| Compound | Symmetry | Case | Method | Remark | Result |
|---|---|---|---|---|---|
| RaFr2P2O6 | R-3m | (10-14) face | ML-r2SCAN meta-GGA | - | ionization energy 4.23 eV |
| Na3LiTe2 | P-4m2 | interstitial Li | ML-DD-RSH-CAM | further charges may be stable | E(0/-1) - E_VBM 3.96 eV |
| Ca2BN2F | Pnma | F on N's site, in the growth that favours it most | ML-r2SCAN with HSE06 band edges | further charges may be stable | E_form (EF at midgap) 1.57 eV |
| amorphous SiO2/HfO2 interface modified by an oxide layer of 50 at.% Pb and 50 at.% Sr on a cation basis | - | - | ML-r2SCAN meta-GGA | a learned potential made the glass; this method failed a lab check; the HfO2 is largely crystalline | gate threshold voltage shift -1.103 V |